Estimates for ideal, clean interfaces

- hexagonal Hf(0001) deposited on orthorhombic SrZnO2(100): estimated r²SCAN+rVV10 (remark: this method failed a lab check: work of separation) ideal work of separation 2.61 J m-2
- cubic BaSe(100) deposited on trirutile MgSb2O6(001): estimated r²SCAN+rVV10 ideal work of separation 1.82 J m-2
- trigonal Ta2C(0001) deposited on trigonal PtSe2(0001): estimated r²SCAN+rVV10 ideal work of separation 2.46 J m-2
- PbWO4(001) with an AgMg(110) overlayer: estimated r²SCAN+rVV10 (remark: this method failed a lab check: a work of adhesion's change between two substrates) ideal work of separation 0.88 J m-2
- cubic HfRu(100) deposited on cubic ScAl3(100): estimated r²SCAN+rVV10 ideal work of separation 4.71 J m-2
- tetragonal SrGa4(103) deposited on orthorhombic LaRh(010): estimated r²SCAN+rVV10 ideal work of separation 1.59 J m-2
- TiC(001) with a Ce(111) overlayer: estimated r²SCAN+rVV10 (remark: this method has passed no lab check, and failed one on pairs that react) ideal work of separation 2.63 J m-2
- Pm-3m HfIr3(111) on Fm-3m Na2Se(110): estimated r²SCAN+rVV10 (remark: this method failed a lab check: work of separation) ideal work of separation 1.31 J m-2
- monoclinic V2O5(001) deposited on orthorhombic Ag2GeS3(110): estimated r²SCAN+rVV10 ideal work of separation 0.3 J m-2
- Cmce BaSiN2(010) on Ia-3 Pr2O3(110): estimated r²SCAN+rVV10 ideal work of separation 0.84 J m-2
- cubic ScPd3(110) deposited on tetragonal HgCdTe2(100) [zincblende (110)]: estimated r²SCAN+rVV10 (remark: this method failed a lab check: work of separation) ideal work of separation 1.84 J m-2
- cubic HfRu(100) deposited on hexagonal CuS(0001): estimated r²SCAN+rVV10 ideal work of separation 4.72 J m-2
- bcc Mo(110) deposited on rutile IrO2(101): estimated r²SCAN+rVV10 ideal work of separation 4.91 J m-2
- R-3m KPrO2(10-14) on Pnma GdAlO3(100): estimated r²SCAN+rVV10 ideal work of separation 1.03 J m-2
- cubic YH2(111) deposited on orthorhombic KAuO2(001): estimated r²SCAN+rVV10 (remark: this method failed a lab check: work of separation) ideal work of separation 0.09 J m-2
- orthorhombic W2C(101) deposited on B20 PdGa(111): estimated r²SCAN+rVV10 ideal work of separation 3.66 J m-2